Calculated results with some random noise added

Crystal, Case, Functional, Remark, Transition level below conduction band (+1/0) [eV]
ferroelectric orthorhombic hafnium(IV) oxide, defect pair of magnesium at the hafnium position and zirconium at the hafnium position, approximate HSE06, the host may rearrange around Mg_Hf–Zr_Hf(+1), 5.37